Wherever a method is named below, the value is a machine-learned estimate of what it would give, not a calculation or measurement. Some random noise has been added.

The energy of segregation (dopant at the optimal interface site minus dopant in the semiconductor) that ML-r2SCAN assigns to the Li (bcc)/SiGe(001) interface with the Hf_i defect (remark: an idealized interface) is -2.21 eV.
The entry for the F_i defect at an interface site in the PdSi/Ge(001) stack (remark: an idealized interface) records the ML-r2SCAN interfacial dopant segregation energy as -0.88 eV.
Using ML-r2SCAN, we find that the segregation energy (final minus initial energy as the dopant leaves the semiconductor interior for the best interface site) for the Ni_i defect in the interfacial region of TiCu/Ge(001) (remark: an idealized interface) is about -2.6 eV.
The interface segregation energy (lowest-energy interface site minus semiconductor bulk site) for substitutional Zn at the amorphous Ti0.6Zn0.4O1.6/SiGe(001) interface (remark: an idealized interface; a learned potential made the glass), according to ML-r2SCAN, is 0.0 eV.
What does ML-r2SCAN give for the dopant segregation energy of an interstitial Zr atom at the plane of contact between ZrGa2 (relaxed from COD 1522709) and Ge(001) (remark: an idealized interface)? -4.6 eV.
In ML-r2SCAN, the segregation energy (final minus initial energy as the dopant leaves the semiconductor interior for the best interface site) associated with the Se_Si substitutional defect sitting between the Na film and the SiGe(001) surface (remark: an idealized interface) is -1.87 eV.
The ML-r2SCAN result for the dopant segregation energy (best interface site relative to the semiconductor interior, negative if the interface is preferred) of a single Ag interstitial located at the Si(001)/ScCu boundary (remark: an idealized interface) is -2.2 eV.
For reference, the ML-r2SCAN dopant segregation energy (positive if the dopant prefers the semiconductor interior to every interface site) for an interstitial Ti atom in the interfacial region of WB (relaxed from COD 9008954)/Si(001) (remark: an idealized interface) is about -2.8 eV.
The ML-r2SCAN prediction for the interfacial dopant segregation energy of amorphous HfO2 on Si(001) with the S_i defect at the interface (remark: an idealized interface; a learned potential made the glass) is about -1.4 eV.
The segregation energy (best interface site versus semiconductor bulk, negative values favour pile-up) obtained with ML-r2SCAN for Se substituting for Si at the interface between HfSi (FeB type) and SiGe(001) (remark: an idealized interface) is about -2.91 eV.
What does ML-r2SCAN give for the interfacial dopant segregation energy of substitutional Bi on the Si site at an interface site in the ReSi (relaxed from COD 4124670)/Si(111) stack (remark: an idealized interface)? -1.2 eV.
